CsK2Au3Pt2 in R-3m | ML-G0W0 with spin-orbit coupling | predicted band gap: 1.05 eV
Hf(SO4)2 in Pnma | ML-HSE06 | predicted band gap: 6.21 eV
Rb3SbSe4 in Pnma | ML-HSE06 | predicted band gap: 2.44 eV
Cs9Sb4Pd2W in P-43m, cubic | ML-HSE06 | predicted band gap: 0.63 eV
C3H10NO3P in P2_1, monoclinic | ML-HSE06 | predicted band gap: 7.40 eV
Ga6InCu4Ni4Hf in P-43m, cubic | ML-HSE06 | predicted band gap: 0.00 eV
MnSiS4 in P1, triclinic | ML-DD-r2SCANH with spin-orbit coupling | predicted band gap: 1.18 eV
Ru5S8 in C2/m, monoclinic | ML-HSE06 | predicted band gap: 0.00 eV